A fitted model's guesses for possibly hypothetical materials.

ML-r2SCAN run on Ag1 C1 La1 Nb1 O6 (space group P4/nmm) finished: static dielectric constant = 19.0
ML-r2SCAN+rVV10 with HSE06 band edges run on CuI(110) (F-43m) deposited on Cu2WS4(001) (I-42m) finished: valence offset (film less substrate) = 1.15 eV
ML-HSE06 + SOC run on In0.75Ga0.25As/MgS0.375Se0.625 heterostructure (substrate: Al0.3125Ga0.6875As(001)) (remark: this method failed a lab check) finished: hole barrier from the first layer into the second = 2.12 eV
ML-r2SCAN run on Na5CoO2Te (space group P4/mmm) finished: shear modulus = 20.7 GPa
ML-HSE06 run on B2 O6 Pb1 Sn1 (space group R-3) finished: predicted band gap = 4.96 eV
ML-r2SCAN run on O3 Pt1 Zn1 (space group R-3) finished: predicted band gap = 1.96 eV
ML-r2SCAN run on Al4 La3 Si2 (space group C2/m), one lanthanum and one silicon atom with their lattice sites swapped, charge: 0 finished: energy to exchange two nearby atoms = 4.37 eV
ML-HSE06 + SOC run on In0.625Ga0.375As0.1875P0.8125/In0.3125Ga0.6875As on InP(001) (remark: this method failed a lab check) finished: electron barrier from the first layer into the second = -0.30 eV
ML-r2SCAN run on (001)-oriented In1 Sc2 Te1 surface (space group Pbcm) finished: surface energy = 0.67 J/m²
ML-r2SCAN run on Co3 Fe2 Mo2 Rh3 W2 (space group Cmmm) finished: predicted band gap = 0.00 eV
ML-r2SCAN run on CrGa3O6 (space group Ia-3) finished: formation energy = -2.14 eV per atom
ML-r2SCAN with HSE06's shift run on non-crystalline silicon germanium oxynitride (Ge/(Si+Ge) = 0.39, N/(N+O) = 0.32) (remark: a learned potential made the glass; this method failed a lab check) finished: predicted Tauc gap = 4.38 eV